Calculated results with some random noise added

monoclinic hafnium oxide (P21/c), Mg substituting for Hf neighboring the Cu interstitial / approximate HSE / E(+2/+1) - E_VBM: 0.1 eV